# A fitted model's guesses for real and hypothetical materials (not calculations)

When Cu1 Er1 Se2 (space group Pnma, orthorhombic) is calculated with ML-r²SCAN, the elastic constant C11 is 104 GPa. When Al1 C1 Ga1 (space group P42/mmc, tetragonal) is calculated with ML-r²SCAN, the imaginary permittivity ε″ at 633 nm is 10. When As2 Eu1 Ni1 (space group Cmcm, orthorhombic) is calculated with ML-r²SCAN, the maximum on-site magnetic moment is 7 μ_B. We ran ML-r2SCAN+rVV10 on R-3m MoB2(01-12) on P-3m1 La2O2S(0001) and found that its shortest interfacial contact distance is 1.6 Å. When F6 K1 Sb1 (space group F-43m, cubic) is calculated with ML-r²SCAN, the average energy of the polar longitudinal-optic modes is 29 meV. When Mo3 O12 Pu1 Rb2 (space group R-3m, rhombohedral) is calculated with ML-r2SCAN shifted to the HSE06 gap, the direct-transition absorption onset at α = 10 × 10⁴ cm⁻¹ is 3.9 eV. When Cu2 Sc3 (space group P-3m1, trigonal) is calculated with ML-r²SCAN, the B/G is 2.2. When Sc12InSi9Ni3 (space group Cmcm) is calculated with ML-r²SCAN, the elastic constant C44 is 63 GPa. When RbBr3 (space group Pnma) is calculated with ML-r2SCAN+rVV10, the band-gap shift per unit pressure is -42 meV/GPa. We ran ML-r²SCAN on Ca3 O6 Pd1 (space group P21/m, monoclinic) and found that its vibrational free energy at 200 K is 51 meV atom⁻¹. We ran ML-r2SCAN shifted to the HSE06 gap on B12 Cl1 Cs3 H12 (space group R-3m, rhombohedral) and found that its Abbe number (ν_d) is 43. We ran ML-r²SCAN on Bi1 P2 Sc3 (space group P63/mmc, hexagonal) and found that its ρ_0λ product is 22 ×10⁻¹⁶ Ω m². When Cu1 S1 Se2 Sr1 Y1 (space group Cmcm, orthorhombic) (for T = 300 K) is calculated with ML-r2SCAN+rVV10, the median speed of heat-carrying phonons is 2.2 km/s. We ran ML-r2SCAN with HSE06's shift on melt-quenched amorphous Si34.5B1.4O50N14.1 (remark: a learned potential made the glass; this method failed a lab check) and found that its refractive index n at λ = 633 nm is 1.58. When Cs8 P2 S1 (space group Immm, orthorhombic) is calculated with ML-r2SCAN+rVV10, the electron effective mass along the c axis is 0.4 m_0. When a film of P6/mmm TaB2(0001) on Fm-3m CaS(100) is calculated with ML-r2SCAN+rVV10 with HSE06 band edges (remark: this method failed a lab check), the Schottky barrier height for holes is 3.1 eV.